Estimates for ideal, clean interfaces

Crystal  Method  Remark  Result
film of Pd(001) on TaSi2(10−11)  ML-r2SCAN+rVV10  this method has passed no lab check, and failed one on pairs that react  work of interfacial separation per unit area 4.44 J/m2
film of Be(0001) on La-terminated La2SiO5(010)  ML-r2SCAN+rVV10  this method failed a lab check: a work of adhesion's change between two substrates  work of interfacial separation per unit area 0.89 J/m2
CaMg2Sb2(0001) (P-3m1) deposited on AgCuS(001) (Cmcm)  ML-r2SCAN+rVV10  -  interface separation energy 1.14 J/m2
Aea2 Si2CN4(100) on Im-3 IrAs3(110)  ML-r2SCAN+rVV10  -  interface separation energy 1.11 J/m2
Ni(001) on BaO-ended BaSnO3(001) (cubic perovskite structure)  ML-r2SCAN+rVV10  this method failed a lab check: a work of adhesion's change between two substrates  work of interfacial separation per unit area 1.02 J/m2
Fd-3m HfMo2(100) on C2/c BeP2(110)  ML-r2SCAN+rVV10  this method failed a lab check: work of separation  interface separation energy 3.59 J/m2
LaNbO4(110) (C2/c) deposited on Ge(111) (Fd-3m)  ML-r2SCAN+rVV10  -  interface separation energy 0.83 J/m2
I4/mmm Ba4As2O(001) on Pm-3m RbAu(100)  ML-r2SCAN+rVV10  -  interface separation energy 0.56 J/m2
NbRuSb(110) (F-43m) deposited on BaZrN2(001) (P4/nmm)  ML-r2SCAN+rVV10  -  interface separation energy 1.3 J/m2
ZrSi2(021) (Cmcm) deposited on TaP(103) (I41md)  ML-r2SCAN+rVV10  -  interface separation energy 2.01 J/m2
P-62m Pd2Ge(10-10) on F-43m ErAuSn(110)  ML-r2SCAN+rVV10  this method failed a lab check: work of separation  interface separation energy 2.69 J/m2
P-3m1 Sm2O2S(0001) on Fm-3m Li2Te(111)  ML-r2SCAN+rVV10  -  interface separation energy 0.56 J/m2
CdSe(0001)B (P63mc) deposited on MoSe2(0001) (P63/mmc)  ML-r2SCAN+rVV10  -  interface separation energy 0.32 J/m2
TiRe(111) (Pm-3m) deposited on TiGe2(111) (Fddd)  ML-r2SCAN+rVV10  -  interface separation energy 4.52 J/m2
ZrGe2(010) (Cmcm) deposited on LuIr2(111) (Fd-3m)  ML-r2SCAN+rVV10  -  interface separation energy 3.77 J/m2
LaMg(100) (Pm-3m) deposited on Mo2B(101) (I4/mcm)  ML-r2SCAN+rVV10  -  interface separation energy 2.89 J/m2